Estimated by a model fitted to DFT

Compound; Symmetry; Case; Method; Remark; Result
alpha-GaN; -; phosphorus on the nitrogen site beside a Na_Ga substitution; ML-estimated HSE06; shallow levels aren't counted; 0/-1 ionization level above the VBM 1.18 eV
baddeleyite-type HfO2; -; Al substituting for Hf as a nearest neighbour of Li at a site normally held by Hf; ML-estimated HSE06; shallow levels aren't counted; transition level above valence band (-2/-4) 2.26 eV
theta-Al2O3; C2/m; nearest-neighbour configuration of S on the O sublattice and one F atom in an interstitial position; ML-HSE06; shallow levels aren't counted; +4/+3 charge-state transition energy above the VBM 0.11 eV
4H-SiC; P63mc; nearest-neighbour configuration of Ga occupying one Si site and the N interstitial; ML-predicted HSE06; shallow levels aren't counted; energy of the +1/0 transition above the valence band top 0.53 eV
monoclinic ZrO2; -; Mn on Zr's site next to S on O's site; ML-HSE06; shallow levels aren't counted; (+2/+1) level measured from the valence band maximum 1.61 eV
α-quartz SiO2; -; Si-on-O substitution next to N on the O sublattice; estimated HSE06; shallow levels aren't counted; +4/+3 thermodynamic level (from VBM) 0 eV